Surrogate-model predictions

SrHCl(001) grown on TiPtGe(110) / ML-estimated r²SCAN+rVV10 / work of separation: 0.72 J/m2
RbDyS2(0001) grown on MgO(100) / ML-estimated r²SCAN+rVV10 / work of separation: 0.16 J/m2
Al(111)/YF3(001) / ML-estimated r²SCAN+rVV10 (remark: this method failed a lab check: a work of adhesion's change between two substrates) / work of separation: 0.58 J/m2
Pt2Te3(0001) grown on AgCuS(001) / ML-estimated r²SCAN+rVV10 (remark: this method failed a lab check: work of separation) / work of separation: 0.58 J/m2